Estimates for ideal, clean interfaces

formula	method	remark	interfacial work of separation [J/m2]
B$_{13}$C$_{2}$ (0001)/Nb$_{2}$AlC (0001) interface	ML-r2SCAN+rVV10	-	5.6
Ti$_{9}$Se$_{2}$ (010)/Ti$_{3}$AlN (110) interface	ML-r2SCAN+rVV10	-	3.2
Ni$_{2}$Si (001)/Sr$_{4}$As$_{2}$O (001) interface	ML-r2SCAN+rVV10	this method failed a lab check: work of separation	1.83
YbHg (111)/Fe$_{3}$Si (111) interface	ML-r2SCAN+rVV10	-	2.28
Hf$_{5}$Al$_{3}$N (0001)/Si (111) interface	ML-r2SCAN+rVV10	this method failed a lab check: work of separation	3.69
Cmcm TaB(111) on Pm-3m TmAu(110)	ML-r2SCAN+rVV10	-	3.06
Ag(001) on LiTaO3(11−20) (lithium niobate structure)	ML-r2SCAN+rVV10	this method failed a lab check: a work of adhesion's change between two substrates	0.77
P42/mnm MoO2(100) on P4/mbm V3B2(110)	ML-r2SCAN+rVV10	-	3.93